ML-r2SCAN predicts that Mg6Zn3Hg3Se4S8 (I-42m) (at 300 K) has a lattice thermal conductivity in 100 nm grains of 1.57 W/(m K).
ML-r2SCAN + SOC predicts that C16H18Tl2N4O12V2 (P-1) has a conduction spin splitting of 0.0 meV.
ML-r2SCAN with HSE06's shift gives amorphous Hf66Ti18La16 oxide (remark: a learned potential made the glass; this method failed a lab check) a refractive index at 633 nm of 2.125.
ML-r2SCAN+rVV10 predicts that HgGa2Be6Se2 (R-3m) has a volume of 15.2 Å³/atom.
ML-r2SCAN+rVV10 predicts that AgMg(110) on HfN(001) (rock salt structure) has a spacing of 2.63 Å.
ML-r2SCAN gives Mg3Cd5SbN (P3m1) a reflectance (550 nm) of 60.2 %.
ML-r2SCAN gives TeYPd4 (C2/m) a net moment of 0.000 μB/atom.
ML-r2SCAN gives La2MnZn6Si3 (P-1) a plasmonic quality −ε1/ε2 at 633 nm of 0.01.
ML-r2SCAN+rVV10 with HSE06 band edges predicts that a CoSn2 (110)/SbSe2 (100) [C2/m] Schottky contact (remark: this method failed a lab check) has a hole barrier of 0.54 eV.
ML-r2SCAN gives uranic oxide (P6/mmm) an electron mass (along c) of 6.5 m_e.
ML-r2SCAN gives SrNbSbO6 (P-31c) a formation energy with spin-orbit coupling of -2.57 eV/atom.
ML-r2SCAN+rVV10 shifted to the HSE06 gap predicts that Li3Sc3Tl6SnBr2Cl18 (P-1) has a refractive index at 589 nm of 2.03.